| Formula | Space group | System | Functional | Remark | Result |
|---|---|---|---|---|---|
| amorphous SiO2/HfO2 gate stack with 50% Ba–50% Be oxide dipole layer | - | - | ML-r²SCAN | a learned potential made the glass; this method failed a lab check; the HfO2 is largely crystalline | threshold voltage shift -0.830 V |
| P21/c Co2Al9(001) on Fm-3m LiCl(100) | - | - | ML-r2SCAN+rVV10 with HSE06 band edges | this method failed a lab check | barrier height ΦBn 3.32 eV |
| bilayer In2Ge2O5(OH)4 | - | - | ML-r2SCAN+rVV10 | this method failed a lab check | work of adhesion 0.442 J/m2 |
| amorphous Al58Ba25Si17 oxide | - | - | ML-r²SCAN | a learned potential made the glass | total dielectric constant (electronic + ionic) 9.1 |
| GaRhSe3 | #62 | - | ML-r²SCAN | - | effective mass of holes 1.62 mₑ |
| WS3(001) (P4/nmm) with a RuO2(100) (P42/mnm) overlayer | - | - | ML-r2SCAN+rVV10 with HSE06 band edges | this method failed a lab check | barrier height ΦBn 0.18 eV |
| Tb4Zn3Bi8 | #115 | - | ML-HSE06 | 4f levels left out | predicted band gap 0.00 eV |
| a-Au–B (88 at.% Au and 12 at.% B) | - | - | ML-r²SCAN | a learned potential made the glass | mass density 13.17 g/cm³ |
| Ba4Ra3Sr2Ti3O15 | #2 | - | ML-r²SCAN | - | effective mass of holes 6.0 mₑ |
| AlP/GaAs0.5P0.5 heterostructure (substrate: In0.1875Ga0.8125As(001)) | - | - | ML-HSE06 + SOC | this method failed a lab check | conduction band step from AlP to GaAs0.5P0.5 0.49 eV |
| Gd4GeO8 | Pnma | - | ML-r²SCAN | - | lattice contribution to the thermal conductivity at 300 K (directional average, single isotope per element, r2SCAN + BTE) 2.69 W/(m K) |
| non-crystalline lithium tantalum silicon oxide (Ta/(Li+Ta+Si) = 0.23, Si/(Li+Ta+Si) = 0.17) | - | - | ML-r2SCAN with HSE06's shift | a learned potential made the glass; this method failed a lab check | predicted band gap energy by the Tauc method 5.15 eV |
| Sc2Ce3BP3 | P63/mcm | - | ML-PBEsol | - | predicted band gap 0.00 eV |
| BePbP2 | I-42d | (100) surface, from the bulk band edges | ML-r²SCAN | - | IP 4.92 eV |
| V5Sn | #65 | neutral point defect Vac_Sn, in the tin-rich limit | ML-r²SCAN | - | ΔEf 3.44 eV |
| ScAuO | #216 | point defect Sc_Au | ML-HSE06 | further charges may be stable | trap level Et − Ev (+/0) 0.70 eV |